Rough figures, taken from calculations and perturbed at random

zinc-blende ZnSe in F-43m, #216, Cu hopping between interstitial positions, 1+ charge state | approximate HSE | Em (3D): 0.43 eV
bixbyite In2O3 in Ia-3, N on O's site next to Si on In's site | approximate HSE (remark: the host may rearrange around N_O–Si_In(+2)) | (+2/0) charge transition level above the VBM: 1.87 eV
baddeleyite-type hafnium oxide, nearest-neighbor Sn_Hf–Nb_Hf pair | approximate HSE | pairing energy (neutral pair from neutral constituents, positive = bound): -0.25 eV
hafnon (hafnium silicate), nearest-neighbor V_O–P_Si pair | approximate HSE | (-1/-3) charge transition level above the VBM: 5.49 eV
cubic boron arsenide in F-43m, #216, nearest-neighbor Si_As–C_As pair | approximate HSE | pairing energy (EF at the CBM, positive = bound): -0.4 eV
ordered Hf0.5Zr0.5O2 in Pc, #7, nearest-neighbor Sc_Hf–N_O pair, long-range-ordered alloy | approximate HSE | pairing energy ((N_O-Sc_Hf)^{-2} from N_O^{-1} + Sc_Hf^{-1}, positive = bound): -0.17 eV
4H-SiC in P63mc, Al on Si's site next to P on Si's site | approximate HSE | pairing energy ((Al_Si-P_Si)^{0} from Al_Si^{-1} + P_Si^{+1}, positive = bound): 0.8 eV
h-boron nitride in P63/mmc, #194, nearest-neighbor V_B–Al_B pair | approximate HSE (remark: Al_B–v_B(0) has rearranged away from the named sites; v_B can rearrange into a lower defect) | pairing energy (neutral pair from neutral constituents, positive = bound): 2.61 eV